Estimates from a network trained on simulations for possibly hypothetical materials.

With ML-DFT-r2SCAN, we obtain for Zr$_{3}$Rh$_{2}$PtZnIn$_{2}$ [P3] a solar absorptivity of the opaque material of 45.5 %.
Calculations on CoTaTe$_{5}$ [Cmcm] with ML-r2SCAN+rVV10 yield a solar absorptivity of the opaque material of 52.4 %.
With ML-DFT-r2SCAN, we obtain for Mg2TaZn2FeBAu5 [F-43m] a solar absorptivity of the opaque material of 35.8 %.
Calculations on ZrCdY [P$\bar{6}$2m] with ML-DFT-r2SCAN yield a solar absorptivity of the opaque material of 42.7 %.
Calculations on HfZrZn$_{2}$Al [Amm2] with ML-DFT-r2SCAN yield a solar absorptivity of the opaque material of 44.5 %.
Calculations on Li$_{3}$Ca$_{3}$YAg$_{11}$ [Im$\bar{3}$m] with ML-DFT-r2SCAN yield a solar absorptivity of the opaque material of 24.3 %.
Calculations on Sc$_{5}$NiZn$_{4}$ [P4/mmm] with ML-DFT-r2SCAN yield a solar absorptivity of the opaque material of 46.9 %.
With ML-r2SCAN+rVV10, we obtain for Ag₂HgGeO₂S₂ [Fmm2] a solar absorptivity of the opaque material of 80.1 %.